Surrogate-model predictions for materials that may not exist (not simulated directly):

When La2Al4Zn2Ni6Ru3Pt5 [I4/mmm] is calculated with ML-DFT (r2SCAN), the fraction of daylight transmitted by a 10-nm-thick film is 21.1 %. We ran ML-DFT (r2SCAN) on La2ScIn2 [C2/m] and found that its fraction of daylight transmitted by a 10-nm-thick film is 27.2 %. We ran ML-DFT (r2SCAN) on monoclinic Ga6La3MgRuSc2Ta2 [Cm, no. 8] and found that its fraction of daylight transmitted by a 10-nm-thick film is 22.2 %. When rhombohedral CuIr4Pd4Ta6Zn [R3, no. 146] is calculated with ML-DFT (r2SCAN), the fraction of daylight transmitted by a 10-nm-thick film is 19.0 %. When Ti3Ru4Ge [Pmmm] is calculated with ML-DFT (r2SCAN), the fraction of daylight transmitted by a 10-nm-thick film is 11.0 %. We ran ML-DFT (r2SCAN) on hexagonal intermetallic La3Pd5Bi [P63/mmc, no. 194] and found that its fraction of daylight transmitted by a 10-nm-thick film is 26.0 %. When cubic intermetallic ZrTiMnIr [F-43m, no. 216] is calculated with ML-DFT (r2SCAN), the fraction of daylight transmitted by a 10-nm-thick film is 11.3 %. We ran ML-DFT (r2SCAN) on monoclinic intermetallic Mg2Ir2Al3 [C2/m, no. 12] and found that its fraction of daylight transmitted by a 10-nm-thick film is 36.8 %. We ran ML-DFT (r2SCAN) on orthorhombic CuLa2Mn2Pd5Sb3 [Pnma, no. 62] and found that its fraction of daylight transmitted by a 10-nm-thick film is 27.5 %. We ran ML-DFT (r2SCAN) on YMgAgAu [F-43m] and found that its fraction of daylight transmitted by a 10-nm-thick film is 56.4 %. We ran ML-DFT (r2SCAN) on hexagonal C2Nb4SSi [P-6m2, no. 187] and found that its fraction of daylight transmitted by a 10-nm-thick film is 25.5 %. We ran ML-DFT (r2SCAN) on Sc2Rh2Hf [Cmmm] and found that its fraction of daylight transmitted by a 10-nm-thick film is 33.0 %.